Estimates for ideal, clean interfaces

formula, method, remark, ideal work of separation [J/m2]
Fm-3m NdSb(100) on P63/m LaBr3(11-20), ML-estimated r2SCAN+rVV10, this method failed a lab check: work of separation, 0.39
Fm-3m Pd(110) on Imm2 Cu2SnTe3(101), ML-estimated r2SCAN+rVV10, -, 2.61
Fm-3m lead selenide (111)/F-43m indium phosphide (111)B interface, ML-estimated r2SCAN+rVV10, -, 0.95
P-3m1 silicon ditelluride (10-10)/C2/c zinc metasilicate (110) interface, ML-estimated r2SCAN+rVV10, this method failed a lab check: work of separation, 0.33
P21/c molybdenum dioxide (010)/Pm-3m potassium magnesium fluoride (100) interface, ML-estimated r2SCAN+rVV10, this method failed a lab check: work of separation, 0.44
Pm-3m Na3OCl(100)/I-4 zinc indium telluride (001) interface, ML-estimated r2SCAN+rVV10, -, 1.15
Fm-3m niobium carbide (100)/R-3m LiPb(10-11) interface, ML-estimated r2SCAN+rVV10, -, 1.26
Pnma Sb2Se3(100) on P42/mnm MnO2(110), ML-estimated r2SCAN+rVV10, -, 0.64
P63/mmc Ta2AlC(0001) on P63mc CdS(10-10), ML-estimated r2SCAN+rVV10, this method failed a lab check: work of separation, 2.38
Pm-3n Mo3Ge(110)/Pm-3n tungsten(110) interface, ML-estimated r2SCAN+rVV10, -, 6.8
F-43m aluminum phosphide (111)A/R-3m antimony telluride (0001) interface, ML-estimated r2SCAN+rVV10, -, 0.33
P-4m2 AlInAs2(100) [zincblende (110)]/I4mm PZT 50/50 (110) [perovskite (100)] interface, ML-estimated r2SCAN+rVV10, -, 1.03
Fm-3m rhodium(110)/P63/mmc ruthenium(0001) interface, ML-estimated r2SCAN+rVV10, -, 4.71
interface between silver(001) and lanthanum indate (010), ML-estimated r2SCAN+rVV10, this method failed a lab check: a work of adhesion's change between two substrates, 1.62
I-42m Cu2CdGeTe4(001)/F-43m HfPdSn(100) interface, ML-estimated r2SCAN+rVV10, -, 1.87
P4/mmm TaRu(101)/I4/mmm molybdenum disilicide (001) interface, ML-estimated r2SCAN+rVV10, -, 4.36
P63/mmc YCuO2(11-20) on Cmcm BaPdS2(110), ML-estimated r2SCAN+rVV10, -, 1.25
P-43m Cu3TaSe4(110) on R-3m KNdTe2(10-14), ML-estimated r2SCAN+rVV10, -, 0.61
Fd-3m LaNi2(111) on I-4 Ni3P(110), ML-estimated r2SCAN+rVV10, -, 2.7
Cmc21 HfGeTe4(010) on Pm-3m PbTiO3(110), ML-estimated r2SCAN+rVV10, -, 0.33
Zn(0001) on MgF2(110) (rutile structure), ML-estimated r2SCAN+rVV10, this method failed a lab check: a work of adhesion's change between two substrates, 0.34
I4/mmm diplatinum silicide (101)/Fm-3m cobalt(110) interface, ML-estimated r2SCAN+rVV10, -, 3.75
P63/m Ti3Se4(10-10)/Fm-3m silver bromide (110) interface, ML-estimated r2SCAN+rVV10, this method failed a lab check: work of separation, 1.07
Pm-3m NdCd(110)/C2 Ni5Ge3(100) interface, ML-estimated r2SCAN+rVV10, -, 3.01